Estimated by a model fitted to DFT

| compound | space group | system | theory | remark | result |
|---|---|---|---|---|---|
| zinc-blende CdTe | F-43m | Mo on Cd's site next to interstitial Cr | ML-predicted HSE06 hybrid DFT | shallow levels aren't counted | transition level below conduction band (+1/0) 0.57 eV |
| corundum (Al2O3) | - | complex of zirconium on the aluminum site and an interstitial chromium atom | surrogate HSE06 hybrid DFT | shallow levels aren't counted | transition level below conduction band (+4/+3) 6.95 eV |
| monoclinic HfO2 | P21/c | interstitial F next to interstitial Fe | ML-estimated HSE06 hybrid DFT | shallow levels aren't counted | transition level below conduction band (-1/-3) 0.1 eV |
| 2H-MoS2 | - | complex of nitrogen on the sulfur site and a molybdenum monovacancy | estimated HSE06 hybrid DFT | shallow levels aren't counted | transition level below conduction band (-2/-3) 0.17 eV |
| AlN (aluminum nitride) | - | complex of carbon on the aluminum site and zinc on the aluminum site | ML-estimated HSE06 hybrid DFT | shallow levels aren't counted | transition level below conduction band (+1/0) 4.63 eV |
| β-SiC | - | complex of oxygen on the carbon site and an interstitial sodium atom | ML-estimated HSE06 hybrid DFT | shallow levels aren't counted | transition level below conduction band (+2/+1) 1.02 eV |
| MgO (magnesium oxide) | - | complex of hafnium on the magnesium site and zinc on the magnesium site | ML-predicted HSE06 hybrid DFT | shallow levels aren't counted | transition level below conduction band (+3/+2) 6.44 eV |
| GaAs (gallium arsenide) | - | complex of aluminum on the gallium site and an interstitial manganese atom | ML-predicted HSE06 hybrid DFT | shallow levels aren't counted | transition level below conduction band (+2/+1) 1.03 eV |
| h-BN | - | complex of lanthanum on the boron site and silicon on the boron site | ML-estimated HSE06 hybrid DFT | shallow levels aren't counted | transition level below conduction band (0/-1) 1.73 eV |
| monoclinic ZrO2 | - | complex of silver on the zirconium site and lanthanum on the zirconium site | estimated HSE06 hybrid DFT | shallow levels aren't counted | transition level below conduction band (0/-1) 4.28 eV |
| Cu2O (copper oxide) | Pn-3m, #224 | complex of nickel on the copper site and an oxygen monovacancy | ML-HSE06 hybrid DFT | shallow levels aren't counted | transition level below conduction band (+1/0) 1.45 eV |
| β-Ga2O3 | C2/m | La on Ga's site next to interstitial Li | estimated HSE06 hybrid DFT | shallow levels aren't counted | transition level below conduction band (+2/+1) 3.84 eV |